non-crystalline 66.7K2O–33.3SrO (mol%); ML-DFT-r2SCAN (remark: a learned potential made the glass); ε(0) 11.2
amorphous Ge16Te32Se36S16; ML-DFT-r2SCAN (remark: a learned potential made the glass); ε(0) 13.8
non-crystalline Si0.52Ca0.36Ba0.12O0.776N0.496; ML-DFT-r2SCAN (remark: a learned potential made the glass); ε(0) 11.3
amorphous Sb19Ge41Te40; ML-DFT-r2SCAN (remark: a learned potential made the glass); ε(0) 35.6
amorphous Nb46Si42Zr12 oxide; ML-DFT-r2SCAN (remark: a learned potential made the glass); ε(0) 11.0
amorphous Te76Nb17Zr7 oxide; ML-DFT-r2SCAN (remark: a learned potential made the glass); ε(0) 24.0
non-crystalline As16Bi26Te58; ML-DFT-r2SCAN (remark: a learned potential made the glass); ε(0) 33.9
non-crystalline 47.2Nb2O5–37.4TiO2–15.4Ta2O5 (mol%); ML-DFT-r2SCAN (remark: a learned potential made the glass); ε(0) 24.4
amorphous Mg43Ta36B21 oxide; ML-DFT-r2SCAN (remark: a learned potential made the glass); ε(0) 12.3
amorphous Ni81Y19 oxide; ML-DFT-r2SCAN (remark: a learned potential made the glass); ε(0) 14.2
amorphous Y69Al31 oxynitride with 42% N; ML-DFT-r2SCAN (remark: a learned potential made the glass); ε(0) 18.0
amorphous W55B36Al9 oxide; ML-DFT-r2SCAN (remark: a learned potential made the glass); ε(0) 7.33
non-crystalline 51.5La2O3–34.8SiO2–13.6ZrO2 (mol%); ML-DFT-r2SCAN (remark: a learned potential made the glass); ε(0) 20.6
amorphous P43Ga42Sn15 oxide; ML-DFT-r2SCAN (remark: a learned potential made the glass); ε(0) 7.47
amorphous Al58Si42 oxynitride with 47% N; ML-DFT-r2SCAN (remark: a learned potential made the glass); ε(0) 8.5
non-crystalline 70.1SrO–22.1Al2O3–7.8La2O3 (mol%); ML-DFT-r2SCAN (remark: a learned potential made the glass); ε(0) 13.3
non-crystalline Si43N42H15 (density 2.407 g/cm³); ML-DFT-r2SCAN (remark: a learned potential made the glass); ε(0) 7.8
non-crystalline 62.1HfO2–21.4Al2O3–16.6Ta2O5 (mol%); ML-DFT-r2SCAN (remark: a learned potential made the glass); ε(0) 15.8
non-crystalline B0.91Al0.09ON0.333; ML-DFT-r2SCAN (remark: a learned potential made the glass); ε(0) 4.25
non-crystalline 86B2O3–14P2O5 (mol%); ML-DFT-r2SCAN (remark: a learned potential made the glass); ε(0) 3.81
amorphous Cu92B8 oxynitride with 5% N; ML-DFT-r2SCAN (remark: a learned potential made the glass); ε(0) 12.9
a-In48Sb10Ge9Sc33; ML-DFT-r2SCAN (remark: a learned potential made the glass); ε(0) 21.6
non-crystalline 80.9ZnO–9.3In2O3–9.8TiO2 (mol%); ML-DFT-r2SCAN (remark: a learned potential made the glass); ε(0) 14.6
non-crystalline Ge31Si36S33; ML-DFT-r2SCAN (remark: a learned potential made the glass); ε(0) 13.0
amorphous Fe55Al45 oxide; ML-DFT-r2SCAN (remark: a learned potential made the glass); ε(0) 11.9
non-crystalline As46Sb22Se32; ML-DFT-r2SCAN (remark: a learned potential made the glass); ε(0) 20.6
non-crystalline 34Al2O3–29Sc2O3–24P2O5–13B2O3 (mol%); ML-DFT-r2SCAN (remark: a learned potential made the glass); ε(0) 8.5
amorphous La52N27Y21 oxynitride with 39% N; ML-DFT-r2SCAN (remark: a learned potential made the glass); ε(0) 23.7
non-crystalline HfO1.66N0.226; ML-DFT-r2SCAN (remark: a learned potential made the glass); ε(0) 20.8
non-crystalline Mg0.77Al0.23O0.654N0.308; ML-DFT-r2SCAN (remark: a learned potential made the glass); ε(0) 10.5
non-crystalline 30.7In2O3–40.5HfO2–28.8ZnO (mol%); ML-DFT-r2SCAN (remark: a learned potential made the glass); ε(0) 17.0
non-crystalline 78SnO2–9.9In2O3–12.1TiO2 (mol%); ML-DFT-r2SCAN (remark: a learned potential made the glass); ε(0) 15.7